| crystal | symmetry | theory | electron Frohlich coupling |
|---|---|---|---|
| BiS2 | C2/m | ML-r2SCAN+rVV10 and r2SCAN | 0.98 |